Machine-learning estimates, not calculations

{"formula": "alpha-aluminium oxide", "sg": "R-3c, rhombohedral", "case": "pair made of germanium incorporated on the aluminum sublattice and phosphorus incorporated on the oxygen sublattice", "xc": "ML-predicted HSE06", "association energy (energy cost of separating the pair) for (Ge_Al-P_O)^{•••} formed from Ge_Al^{•} + P_O^{••} [eV]": -0.13}
{"formula": "elemental silicon-I", "case": "pair made of palladium at a substitutional site and fluorine in an interstitial position", "xc": "ML-estimated HSE06", "remark": "shallow levels aren't counted", "(+/0) level relative to the valence band maximum [eV]": 0.62}
{"formula": "beta-trisilicon tetranitride", "case": "pair made of germanium incorporated on the silicon sublattice and potassium incorporated on the silicon sublattice", "xc": "ML-estimated HSE06", "association energy (energy cost of separating the pair) for neutral pair from neutral constituents [eV]": 0.31}
{"formula": "zinc-blende GaP", "sg": "F-43m", "case": "C on P's site next to Te on P's site", "xc": "surrogate HSE06", "association energy (energy cost of separating the pair) for (C_P-Te_P)^{×} formed from C_P′ + Te_P^{•} [eV]": 0.46}